Estimates from a network trained on simulations for known or invented materials (not first-principles results):

formula  symmetry  method  result
InLa₆S₄  No. 63  ML-r²SCAN  largest principal plasma frequency 2.59 eV
C₁₁H₁₂O₃  No. 4  ML-r2SCAN+rVV10 shifted to the HSE06 gap  589 nm birefringence 0.175